Surrogate-model predictions

We ran estimated r2SCAN+rVV10 on an orthorhombic IrSi(101)/rhombohedral LaCuO₂(11-20) stack (remark: this method failed a lab check: work of separation) and found that its work of separation per unit area is 1.36 J/m2.

When a cubic SrF₂(110)/cubic Ag₂O(110) stack is calculated with estimated r2SCAN+rVV10, the work of separation per unit area is 0.81 J/m2.